Crystal, Symmetry, System, Functional, Remark, Result
FeB4, Pnma, "Fe migration by the vacancy mechanism, path: the easiest", ML-HSE06 on a learned potential's paths, -, activation energy for migration 2.4 eV
PtCaLiSb, F-43m, -, ML-r2SCAN+rVV10, -, B_0 78 GPa
PtSe2, P-3m1, Tb on Pt's site, ML-r2SCAN+rVV10 with HSE06 band edges, further charges may be stable; 4f levels left out, ε(-1/0) − E_v 0.0 eV
BeLiAsO4(0001) surface, R3, -, ML-r2SCAN, -, ionisation energy 6.8 eV
HgCu2SiTe3Se(010) surface, Cm, -, ML-r2SCAN+rVV10, -, E_surf 0.6 J/m²
Im-3m Na(100) on P21/c La2SiO5(10-1), -, -, ML-r2SCAN+rVV10, this method failed a lab check, interfacial work of separation 0.5 J/m²
Li2SnSrO6, P4_2mc, -, ML-r2SCAN+U, -, predicted energy gap 2.8 eV
IrRh2Ni4Co, P2/m, -, ML-r2SCAN, -, predicted energy gap 0.0 eV
Mg3Na2SiSb4(001) surface, Ibam, -, ML-r2SCAN, -, E_surf 0.3 J/m²
WIn2Cd3O9, P-3m1, -, ML-r2SCAN, -, predicted energy gap 2.0 eV
Al2GaTlS5, Pna2_1, "neutral sulfur vacancy, in the sulfur-rich limit", ML-r2SCAN, -, formation enthalpy 2.8 eV
InCa3Na3P4, P6_3mc, -, ML-r2SCANh, -, E_f -0.9 eV per atom
Cs2KTaO4, R-3, -, ML-PBE0, -, predicted energy gap 6.0 eV
B3O3N, P63/m, -, "ML-r2SCAN, quasi-harmonic to first order", -, direction-averaged linear expansion coefficient α_L(300 K) computed with the r2SCAN functional 4 ppm/K
melt-quenched amorphous Co25Fe33P25Si17, -, -, ML-r2SCAN, a learned potential made the glass, mass density ρ_m 6.6 g/cc
RhGa31O48, R3, -, ML-HSE06, -, predicted energy gap 3.2 eV
monolayer Bi2Se3 on Ta(110), -, -, ML-r2SCAN+rVV10, -, unrelaxed work of adhesion 5.5 J/m²
Cr2O3(01-12) [R-3c] on CdTe(110) [F-43m], -, -, ML-r2SCAN+rVV10 with HSE06 band edges, -, band offset VBM(film) − VBM(substrate) -1.5 eV
Eu/CdZnTe2(110) Schottky junction, -, -, ML-r2SCAN, -, interfacial energy γ -3.9 J/m²
"melt-quenched amorphous ZrO2-Nb2O5-BaO (16.6 mol% BaO and 10.5 mol% Nb2O5, balance ZrO2)", -, -, ML-r2SCAN+rVV10, a learned potential made the glass, Young's modulus 102 GPa
Zn3Ni2Ba3(113) surface, Cmcm, -, ML-RPBE, -, adsorption energy of atomic hydrogen at the GGA-RPBE level -0.5 eV
TaPd3/CdS(0001) Schottky junction, -, -, ML-r2SCAN with HSE06 band edges, this method failed a lab check, n-type Schottky barrier 0.1 eV
La6Mn2V10In9Ru7, P4/n, -, ML-r2SCAN, -, predicted energy gap 0.0 eV
Hf2Si/GaAs(100) Schottky junction, -, -, ML-r2SCAN with HSE06 band edges, this method failed a lab check, n-type Schottky barrier 0.5 eV
ZrBa3O5(100) surface, P-4n2, -, ML-r2SCAN, -, E_surf 0.7 J/m²
"melt-quenched amorphous In2O3-MgO-SnO2-Ga2O3 (27.7 mol% In2O3, 16.2 mol% SnO2 and 7.4 mol% Ga2O3, balance MgO)", -, -, ML-r2SCAN+rVV10, a learned potential made the glass, Young's modulus 118 GPa
Pb3Se4, C2/m, -, ML-r2SCAN+rVV10, -, plasma frequency 1.8 eV
junction between InP and AlAs0.375Sb0.625 grown on AlSb(110), -, -, ML-HSE06 + SOC, this method failed a lab check, band offset CBM(second layer) − CBM(first layer) 1.0 eV
"crystalline BeZrC2 gate on a-Al2O3, with 4.5 interfacial O atoms per nm²", -, -, ML-r2SCAN, a learned potential made the glass; this method failed a lab check, effective workfunction Φ_eff 3.8 eV
Pt6NiScZr26Hf4, R3m, -, ML-r2SCAN, -, predicted energy gap 0.0 eV
Sr6HfZrSe10, C2/c, "Sr on Zr's site, in the growth that favours it most", ML-r2SCAN+rVV10 with HSE06 band edges, further charges may be stable, midgap formation energy 0.8 eV
SrZn5Rh4Au, Pm, -, ML-r2SCAN, -, plasma frequency 3.5 eV